At the ML-r²SCAN level, the (101) surface of HfIr3H (P4mm) shows an E_surf of 2.45 J/m^2.
At the ML-r²SCAN level, a (010)-oriented surface of YZr3N4 (Cmmm) shows an E_surf of 1.46 J/m^2.
At the ML-r²SCAN level, a (101)-oriented surface of MgP2 (I41/amd) shows an E_surf of 0.62 J/m^2.
According to ML-r²SCAN+rVV10, a (001)-oriented surface of K2Sr2ThTeSe6 (C2) has an E_surf of 0.35 J/m^2.